Output of a DFT surrogate for known or invented materials

compound & symmetry & theory & plasma frequency ωp [eV] \\
\hline
Ti2SiS5 & C2/m & ML-r2SCAN+rVV10 & 1.5 \\
Ba6Si3MoP3Ru & P-1, triclinic & ML-r²SCAN & 1.2 \\